{"compound": "Be₂Mn₂Ge₂SCl₁₀(010) slab", "space_group": "#1", "method": "ML-r²SCAN+rVV10", "ionization potential [eV]": 6.67}
{"compound": "Be₂MnSbSe₄(102) slab", "space_group": "#121", "method": "ML-r²SCAN+rVV10", "ionization potential [eV]": 5.41}
{"compound": "Eu2Be6Al3P3O20", "space_group": "P2/c", "system": "(001) surface", "method": "ML-r2SCAN meta-GGA", "ionization potential [eV]": 3.10}
{"compound": "LiKTe(100) slab", "space_group": "#62", "method": "ML-r2SCAN meta-GGA", "ionization potential [eV]": 2.86}
{"compound": "InYTe₃(011̄5) slab", "space_group": "#160", "method": "ML-r²SCAN+rVV10", "ionization potential [eV]": 5.28}
{"compound": "GdIn13Se21", "space_group": "P1", "system": "(01-1) surface", "method": "ML-r²SCAN+rVV10", "ionization potential [eV]": 5.84}
{"compound": "CuKBO₃(100) slab", "space_group": "#198", "method": "ML-r²SCAN+U", "ionization potential [eV]": 4.63}
{"compound": "InZnAsS(011̄8) slab", "space_group": "#160", "method": "ML-r²SCAN+rVV10", "ionization potential [eV]": 5.28}
{"compound": "Ti₅Gd₇O₂₀(121) slab", "space_group": "#1", "method": "ML-r2SCAN meta-GGA", "ionization potential [eV]": 3.55}
{"compound": "BeZn₂Te₃(100) slab", "space_group": "#44", "method": "ML-r2SCAN meta-GGA", "ionization potential [eV]": 5.46}
{"compound": "MgSb₂O₆(21̄1̄1) slab", "space_group": "#162", "method": "ML-r2SCAN meta-GGA", "ionization potential [eV]": 7.47}
{"compound": "WTiBaO₆(111) slab", "space_group": "#26", "method": "ML-r2SCAN meta-GGA", "ionization potential [eV]": 6.56}
{"compound": "AgHC₂O₂(010) slab", "space_group": "#14", "method": "ML-r²SCAN+rVV10", "ionization potential [eV]": 5.59}
{"compound": "InP", "space_group": "F-43m", "system": "(211) surface", "method": "ML-r2SCAN meta-GGA", "ionization potential [eV]": 5.15}
{"compound": "IrScAg₂S₄(0001) slab", "space_group": "#164", "method": "ML-r2SCAN meta-GGA", "ionization potential [eV]": 4.34}
{"compound": "HfLiCsSe₃(010) slab", "space_group": "#11", "method": "ML-r2SCAN meta-GGA", "ionization potential [eV]": 3.11}